Estimated by a model fitted to DFT

formula	space group	case	theory	remark	result
wurtzite GaN	P63mc	complex of the Y_Ga substitutional defect and Ca substituting for Ga at nearest-neighbour separation	ML-HSE06	-	binding energy (Fermi level at the conduction band's bottom) -0.07 eV
polar orthorhombic HfO2	-	B_Hf–V_Hf complex in charge state -5	surrogate r2SCAN	-	activation energy for migration 2.35 eV
4H-SiC	-	Mg substituting for Si adjacent to F substituting for C	estimated HSE06	-	binding energy (positive if they attract) (Fermi level at mid-gap) 3.4 eV
HfZrO4	Pc	Y in place of one Hf atom beside a N_O substitution, an ordered alloy	ML-HSE06	shallow levels aren't counted	ε(+1/0) referenced to the valence band edge 1.98 eV
ZrO2	-	-5 state of Zr-site B with an adjacent Zr vacancy, monoclinic	estimated HSE06	-	migration energy 2.29 eV
Si	-	Sn_Si–V_Si complex, q = +1, diamond-cubic	ML-estimated r2SCAN	-	diffusion barrier 1.69 eV